Provenance: each value below was estimated by a machine-learned model emulating the named method, and none was calculated or measured. Some random noise has been added.

Here the relaxed work of adhesion for nickel(001) deposited over 0.56 ML of Ti on baddeleyite-structured hafnium oxide (001) (remark: not checked against measurements) is given by ML-estimated r2SCAN as about 3.0 J m-2.
Within the ML-estimated r2SCAN approximation, the relaxed interfacial work of separation for a film of osmium(0001) on tungsten trioxide (001) with B at 4.6 atoms per nm² at the interface (remark: not checked against measurements) takes the value about 1.1 J m-2.
With ML-estimated r2SCAN+rVV10, the relaxed adhesion energy (work per area to split the interface, minimized over which surface keeps the impurity) for the interface between iridium(111) and molybdenum diboride (10$\bar{1}$4) containing a sheet density of 8.6e14 H atoms per cm² (remark: this method has passed no lab check, and failed one on pairs that react) is 2.5 J m-2.
For the interface between ruthenium(0001) and lead(II) oxide (001) containing 12.6 S atoms per square nanometre (remark: not checked against measurements), ML-estimated r2SCAN gives the separation energy per unit area (after relaxation, impurity kept on the side that minimizes the energy) as 0.00 J m-2.
The table lists the ML-estimated r2SCAN+rVV10 relaxed work of separation (impurity left on the energetically preferred surface) for an overlayer of copper(001) on magnesium diboride (10$\bar{1}$1) with a sheet density of 9.9e14 S atoms per cm² at the buried interface (remark: this method has passed no lab check, and failed one on pairs that react) as 1.8 J m-2.
Note on V-ended vanadium diboride (0001) covered first with Cl impurities at 3.2e14 cm⁻² and then with bismuth(0001) (remark: not checked against measurements): work of separation (relaxed, with the impurity staying on whichever surface gives the lower energy) with ML-estimated r2SCAN is 1.0 J m-2.
